Machine-learning estimates for known or invented materials:

AlNbO₉Ta₂ [#188]; ML-DFT (r2SCAN); predicted band gap: 3.32 eV
PdGa on 4H-SiC(0001); ML-DFT (r2SCAN); interface energy: 1.76 J/m²
CaLa₆Mg₆O₁₈Zr [#148], 300 K; ML-DFT (r2SCAN); isotopically pure lattice thermal conductivity: 2.26 W/(m K)
O₂₄P₆SeSr₁₀ [#147]; ML-DFT (r2SCAN); static dielectric constant: 11.7
ordered Mg₃Ta₀.₅Nb₀.₅N [#182]; ML-DFT (r2SCAN); plasma energy in r2SCAN: 3.03 eV
hafnium barium aluminum oxynitride glass (Ba/(Hf+Ba+Al) = 0.11, Al/(Hf+Ba+Al) = 0.06, N/(N+O) = 0.15); ML-r²SCAN with HSE06's shift (remark: a learned potential made the glass; this method failed a lab check); predicted Tauc gap: 4.16 eV
magnesium selenide [#225], H at an interstitial site (Hᵢ); ML-r²SCAN with HSE06 band edges (remark: further charges may be stable); transition level above valence band (+1/0): 1.87 eV
S₀.₆As₀.₂₁Ge₀.₁₄Te₀.₀₅ glass; ML-r²SCAN+D3 (remark: a learned potential made the glass); formation energy: -0.13 eV/atom